Estimated by a model fitted to DFT

According to ML-predicted r²SCAN+rVV10, tetragonal SnO2(100) on an orthorhombic Ag2GeS3(100) substrate has a work of separation (WoS) of 0.3 J/m².
According to ML-predicted r²SCAN+rVV10, R-3m NaTmS2(10-14) on P4/nmm ThOS(001) has a work of separation (WoS) of 1 J/m².
At the ML-predicted r²SCAN+rVV10 level, tetragonal CoGa3(001) on a tetragonal TaNi2(001) substrate shows a work of separation (WoS) of 3.83 J/m².
According to ML-predicted r²SCAN+rVV10, cubic Cu(100) on a hexagonal MgB2(10-11) substrate has a work of separation (WoS) of 2.67 J/m².
According to ML-predicted r²SCAN+rVV10, tetragonal Nb5Ge3(110) on a hexagonal WC(11-20) substrate has a work of separation (WoS) of 4.85 J/m².
At the ML-predicted r²SCAN+rVV10 level, cubic NdPt2(111) on a cubic TiIr3(111) substrate shows a work of separation (WoS) of 4.05 J/m².
According to ML-predicted r²SCAN+rVV10, cubic FeRh(100) on an orthorhombic Ba5Sb4(100) substrate (remark: this method failed a lab check: work of separation) has a work of separation (WoS) of 1.89 J/m².
At the ML-predicted r²SCAN+rVV10 level, tetragonal NbTe4(100) on a cubic Na(110) substrate shows a work of separation (WoS) of 1.16 J/m².
At the ML-predicted r²SCAN+rVV10 level, R-3m Sb2Te2Se(0001) on F-43m ZnS(111)B shows a work of separation (WoS) of 0.36 J/m².
At the ML-predicted r²SCAN+rVV10 level, cubic Cr(100) on a tetragonal MoO2(100) substrate shows a work of separation (WoS) of 2.41 J/m².
At the ML-predicted r²SCAN+rVV10 level, tetragonal ZrH2(101) on a cubic Mg3NF3(100) substrate (remark: this method failed a lab check: work of separation) shows a work of separation (WoS) of 1.13 J/m².
According to ML-predicted r²SCAN+rVV10, rhombohedral Bi(01-15) on a rhombohedral Ni3C(01-12) substrate has a work of separation (WoS) of 2.37 J/m².
According to ML-predicted r²SCAN+rVV10, Pa-3 PdSb2(110) on I41/amd YSi2(101) has a work of separation (WoS) of 1.92 J/m².
According to ML-predicted r²SCAN+rVV10, cubic HfIr3(111) on a hexagonal Cr2AlC(0001) substrate has a work of separation (WoS) of 6.28 J/m².
According to ML-predicted r²SCAN+rVV10, the Ir(001)–Sn-terminated Ti2SnC(0001) (211 MAX type) interface (remark: this method has passed no lab check, and failed one on pairs that react) has an interfacial cleavage energy of 4.27 J/m².
At the ML-predicted r²SCAN+rVV10 level, cubic LaPt2(110) on an orthorhombic LaCrO3(100) substrate (remark: this method failed a lab check: work of separation) shows a work of separation (WoS) of 2.52 J/m².
At the ML-predicted r²SCAN+rVV10 level, hexagonal MoC(10-11) on a cubic ScS(100) substrate shows a work of separation (WoS) of 2.69 J/m².
According to ML-predicted r²SCAN+rVV10, Fm-3m RbBr(100) on I4/mmm CsAuCl3(001) has a work of separation (WoS) of 0.2 J/m².
At the ML-predicted r²SCAN+rVV10 level, the Ag(111)–YSi(111) (CrB type) interface (remark: this method has passed no lab check, and failed one on pairs that react) shows an interfacial cleavage energy of 1.73 J/m².
According to ML-predicted r²SCAN+rVV10, orthorhombic CuTe(001) on a rhombohedral NiS(11-20) substrate has a work of separation (WoS) of 0.41 J/m².
At the ML-predicted r²SCAN+rVV10 level, P4/mbm Nb3B2(100) on Cmcm CrB(010) shows a work of separation (WoS) of 5.39 J/m².
At the ML-predicted r²SCAN+rVV10 level, cubic LaCd(110) on a hexagonal NbGe2(10-10) substrate shows a work of separation (WoS) of 2.58 J/m².
At the ML-predicted r²SCAN+rVV10 level, cubic InAs(110) on an orthorhombic BaNb2O6(010) substrate shows a work of separation (WoS) of 0.62 J/m².
At the ML-predicted r²SCAN+rVV10 level, cubic Al(100) on a rhombohedral PdCoO2(01-15) substrate shows a work of separation (WoS) of 3.88 J/m².
According to ML-predicted r²SCAN+rVV10, Fm-3m LaH2(111) on P42/nmc Nb4O5(101) has a work of separation (WoS) of 2.13 J/m².
At the ML-predicted r²SCAN+rVV10 level, cubic PrMg(100) on a monoclinic Zn2V2O7(110) substrate (remark: this method failed a lab check: work of separation) shows a work of separation (WoS) of 3.3 J/m².
At the ML-predicted r²SCAN+rVV10 level, tetragonal Fe2B(001) on an orthorhombic Ca2Sn(001) substrate (remark: this method failed a lab check: work of separation) shows a work of separation (WoS) of 1.96 J/m².
According to ML-predicted r²SCAN+rVV10, trigonal Cs2PtC2(10-10) on an orthorhombic AlGaN2(100) [wurtzite (11-20)] substrate has a work of separation (WoS) of 0.61 J/m².
At the ML-predicted r²SCAN+rVV10 level, the AgMg(110)–Sr-terminated SrVO3(001) (cubic perovskite type) interface (remark: this method has passed no lab check, and failed one on pairs that react) shows an interfacial cleavage energy of 0.98 J/m².
According to ML-predicted r²SCAN+rVV10, trigonal Ta2C(01-11) on a cubic Rh(110) substrate has a work of separation (WoS) of 4.66 J/m².
At the ML-predicted r²SCAN+rVV10 level, cubic PdCu3(111) on a TiSi2(001) [Cmcm] substrate shows a work of separation (WoS) of 3.24 J/m².
At the ML-predicted r²SCAN+rVV10 level, rhombohedral Ba2PCl(10-14) on a cubic TbNiSb(110) substrate shows a work of separation (WoS) of 1.05 J/m².